Approximate values from a learned model for known or invented materials

* AuAl₂(111)/ML α-In₂Se₃ (octahedral In down) contact: ML-r2SCAN+rVV10 with HSE06 band edges (remark: this method failed a lab check) electron barrier -0.44 eV